amorphous Ni70Y23La7 oxynitride with 17% N
functional: ML-DFT-r2SCAN
remark: a learned potential made the glass
estimated energy gap including band tails: 2.58 eV